# Output of a DFT surrogate (not simulated directly)

RhBi on BP(001) / ML-r2SCAN with HSE06 band edges (remark: this method failed a lab check) / Schottky barrier to the valence band 0.69 eV
Y$_2$Se$_2$O [Cmc2$_1$, no. 36] / ML-r2SCAN+rVV10 and r2SCAN / largest thickness-shear coupling k² 3.7 %
CaY6MgGa5Ru4 [I-4m2] / ML-r2SCAN / ε$_2$ at 5 eV excluding the intraband (Drude) term 6.86
Zr$_3$Ge$_2$O$_{10}$ [I4$_1$/a, no. 88] / ML-r2SCAN / calculated density 5.99 g cm⁻³
ScAl2MoO6 [C2/c] / ML-r2SCAN+U / universal anisotropic index 0.57
Zn$_3$Mg$_4$O$_7$ [C2/m, no. 12] / ML-r2SCAN / elastic modulus c$_{66}$ 114.3 GPa
PdAg$_4$Pt [P4/mmm, no. 123] / ML-r2SCAN / small-sphere absorption in water over the 700–1350 nm range 4.74 μm²/μm³
NiAl$_3$Y$_3$Te$_2$ [P$\bar{6}$2m, no. 189] / ML-r2SCAN / ρλ along the worst axis 37.2 ×10⁻¹⁶ Ω m²
Er$_{10}$Sb$_2$PdPt$_3$ [I4/mcm, no. 140] / ML-r2SCAN / visible light transmission (VLT) through a 10 nm film 36.8 %
C3H5CdNO2S [P2_12_12_1] / ML-r2SCAN / lattice vibrational free energy at 100 K 185.0 meV/atom
Sn$_6$Au$_2$Ca [P4/mmm, no. 123] / ML-r2SCAN / ε$_2$ at 1.25 eV excluding the intraband (Drude) term 51.5
ZnCu$_8$Bi$_7$S$_{16}$ [Pm, no. 6] / ML-r2SCAN / DOS(E$_F$) 0.235 per eV per atom